ML-r²SCAN predicts that Ba7MnIn7Cu19Sn7 [I-4m2] has a bulk modulus B0 of 60 GPa.
ML-HSE06+SOC predicts that the SiGe (Ge content 53.125%)–AlAsP (P content 50%) heterointerface (substrate: GaAs(001)) (remark: this method failed a lab check) has a conduction band offset Ec(second layer) − Ec(first layer) of 0.0 eV.
ML-r2SCAN, quasi-harmonic to first order gives FeAl2V3O12 [C2, monoclinic] an αV/3 at 300 K (r2SCAN) of 10 ×10⁻⁶ K⁻¹.
ML-HSE predicts that LuIn23Al8P32 [P-42m, tetragonal] has an estimated bandgap of 2.1 eV.
ML-r²SCAN predicts that CaFe2TiO6 (11-20) [R-3, rhombohedral] has an ionization potential of 6.0 eV.
ML-r²SCAN gives NbZnGa2 (3 1 0) [I4/mmm, tetragonal] a work function Φ of 4.2 eV.
an ML model of the study of adsorption in HSE06+D4 (starting from r2SCAN's structures) gives Ba3CaIn8O16 (0001) [P-31m, trigonal] an E_ads(F) from HSE06+D4 of 1.2 eV.
ML-r2SCAN+rVV10 gives SnSeS4 [P2/c] a formation energy of -0.2 eV atom⁻¹.
ML-r²SCAN predicts that SrSnTiO5 [C2/c, monoclinic] has a static dielectric constant ε0 of 28.
ML-r2SCAN+rVV10 with HSE06 band edges predicts that the cubic InAs (110)/orthorhombic GeAsSe (001) heterointerface has a valence band offset Ev(film) − Ev(substrate) of 1.0 eV.
ML-r²SCAN predicts that amorphous Zr0.68La0.32O1.079N0.508 (remark: a learned potential made the glass) has a static dielectric constant ε0 of 27.
ML-r²SCAN predicts that Ba2AgScSe4 [P4/mmm, tetragonal] (remark: without LO-TO splitting) has a highest optical phonon frequency at Γ of 249 cm⁻¹.
ML-r2SCAN, quasi-harmonic to first order predicts that Zn2GeSiP4 [I-4] has an αV/3 at 300 K (r2SCAN) of 6 ×10⁻⁶ K⁻¹.
ML-r2SCAN+rVV10 gives Tl3Cr2USe6 [C2/m, monoclinic] an estimated bandgap of 0.0 eV.
ML-r²SCAN predicts that a neutral As vacancy in BaNi2As2 [Pmna] (As-rich) has a ΔEf of 2.4 eV.
ML-r2SCAN+rVV10 with HSE06 band edges gives ML GaSe/VN (100) (remark: this method failed a lab check) a Schottky barrier height for electrons of 0.5 eV.